Approximate values from a learned model for real and hypothetical materials (not simulated directly).

Q: What does ML-r²SCAN+rVV10 with HSE06 band edges give for the MgS(100) (Fm-3m)/Ba4Sb2O(001) (I4/mmm) heterojunction?
A: The valence offset (film less substrate) is -2.00 eV.

Q: What does ML-r²SCAN+rVV10 give for amorphous Al15Sb27In29Te29 (remark: a learned potential made the glass)?
A: The Young's modulus is 36.4 GPa.

Q: What does ML-hybrid DFT (HSE06) give for trigonal SnSb4Te7 (P-3m1)?
A: The predicted band gap is 0.32 eV.

Q: What does ML-hybrid DFT (HSE06) give for the (101) facet of thorite (thorium silicate) (from the bulk band edges)?
A: The ionization energy is 5.94 eV.

Q: What does ML-r²SCAN with HSE06 band edges give for an IrSn contact to diamond(100) (remark: this method failed a lab check)?
A: The electron barrier is 4.64 eV.

Task: estimate the ML-DFT (r2SCAN) result for orthorhombic Sc2IrO5 (Cmcm).
Answer: bulk modulus 175 GPa

Task: estimate the ML-DFT (r2SCAN) result for hexagonal ordered Sn2GeSe0.6S0.4 (P6_3/mcm).
Answer: formation energy -0.16 eV/atom

Q: What does ML-r²SCAN+rVV10 give for Pt(001) on a Ta2B(101) substrate (remark: this method failed a lab check)?
A: The work of separation is 5.68 J/m².

Task: estimate the ML-DFT (r2SCAN) result for rhombohedral Y4Pt3Ag (R-3m).
Answer: plasma frequency 5.12 eV

Task: estimate the ML-r²SCAN+rVV10 result for Ni3S2(10-11) (R32) on top of CdS(10-10) (P6_3mc) (remark: this method failed a lab check).
Answer: work of separation 0.71 J/m²

Task: estimate the ML-GW (G₀W₀@HSE06) result for hexagonal Be4Cd2Ge6As9N3 (P6_3mc).
Answer: predicted band gap 0.71 eV

Task: estimate the ML-r²SCAN with HSE06 band edges result for Al on Zn's site in CuZnGaSe3 (Cm) (remark: further charges may be stable).
Answer: transition level above valence band (+1/0) 1.17 eV

Q: What does ML-DFT (r2SCAN) give for hexagonal ordered Cs0.5Li0.5PO3 (P6_3/m)?
A: The static dielectric constant is 5.59.

Q: What does ML-r²SCAN with HSE06's shift give for a-HfSiOxNy (Hf:Si = 62:38, O:N = 28:72) (remark: a learned potential made the glass; this method failed a lab check)?
A: The predicted Tauc gap is 3.38 eV.

Task: estimate the ML-r²SCAN+rVV10 result for Cd(0001) on a Zr-terminated ZrB2(0001) substrate (remark: this method failed a lab check).
Answer: work of separation 2.82 J/m²

Task: estimate the ML-DFT (r2SCAN) result for amorphous Co0.51Ta0.35B0.14 alloy (remark: a learned potential made the glass; the modulus is about 15% above a fully relaxed glass's).
Answer: Young's modulus 185 GPa